Within ML-DFT-r2SCAN, RhSn$_2$ (Cmce) is found to have an intensity reflection coefficient at 650 nm of 48.7 %.